Estimated by a model fitted to DFT

- hexagonal Hf (10-10)/hexagonal LiO (0001): estimated r2SCAN+rVV10 (remark: this method failed a lab check: work of separation) work of separation 7.4 J/m²
- face-centered cubic Al (111)/matlockite-type PbBrF (001): estimated r2SCAN+rVV10 (remark: this method failed a lab check: work of separation) work of separation 0.28 J/m²
- pyrochlore Bi2Ir2O7 (111)/cubic Nb3Pt (111): estimated r2SCAN+rVV10 work of separation 4.02 J/m²
- tetragonal NbPd3 (001)/tetragonal BiOBr (001): estimated r2SCAN+rVV10 (remark: this method failed a lab check: work of separation) work of separation 0.97 J/m²
- orthorhombic V3B4 (001)/cubic Cu3NbS4 (110): estimated r2SCAN+rVV10 (remark: this method failed a lab check: work of separation) work of separation 1.81 J/m²
- interface between Pb (001) and IrO2 (101): estimated r2SCAN+rVV10 (remark: this method has passed no lab check, and failed one on pairs that react) work of separation 1.74 J/m²
- cubic C (111)/CrVO4-type InVO4 (010): estimated r2SCAN+rVV10 work of separation 2.31 J/m²
- cubic SrZrO3 (110)/orthorhombic inverse perovskite Sr3SiO (100): estimated r2SCAN+rVV10 work of separation 0.75 J/m²
- interface between Ce (111) and K-terminated KMgF3 (001): estimated r2SCAN+rVV10 (remark: this method failed a lab check: a work of adhesion's change between two substrates) work of separation 0.63 J/m²
- Pm-3m Sc3InN(100) on Fm-3m NaCl(100): estimated r2SCAN+rVV10 (remark: this method failed a lab check: work of separation) work of separation 0.42 J/m²
- cubic NiMnSb (110)/cubic TiC (100): estimated r2SCAN+rVV10 work of separation 2.11 J/m²
- orthorhombic Y3GaO6 (110)/trigonal SrMg2N2 (10-11): estimated r2SCAN+rVV10 work of separation 1.25 J/m²
- Mo(110) on MgF2(101) (rutile structure): estimated r2SCAN+rVV10 (remark: this method failed a lab check: a work of adhesion's change between two substrates) work of separation 0.85 J/m²
- P4/mmm TiAlN2(110) [rock salt (100)] on F-43m ZnTe(110): estimated r2SCAN+rVV10 (remark: this method failed a lab check: work of separation) work of separation 0.48 J/m²
- tetragonal TiAlN2 (001) [rock salt (100)]/monoclinic Hf2Te (001): estimated r2SCAN+rVV10 work of separation 1.39 J/m²
- Pd(001) on TaN(001) (rock salt structure): estimated r2SCAN+rVV10 (remark: this method has passed no lab check, and failed one on pairs that react) work of separation 3.73 J/m²